Surrogate-model predictions

ML-HSE06 run on 4H-SiC (space group P63mc), interstitial C next to interstitial K (remark: shallow levels aren't counted) finished: energy of the +1/0 transition above the valence band top = 1.79 eV
estimated HSE06 run on diamond cubic Si (space group Fd-3m), P on Si's site next to Pd on Si's site (remark: shallow levels aren't counted) finished: 0/-1 level below the conduction band minimum = 0.13 eV